Surrogate-model predictions for possibly hypothetical materials (not simulated directly)

We ran ML-HSE06 + spin-orbit coupling on the In0.4375Ga0.5625As0.9375Sb0.0625/In0.75Al0.125Ga0.125As heterojunction, strained to InP (001) and found that its predicted band gap E_g of In0.75Al0.125Ga0.125As is 0.65 eV.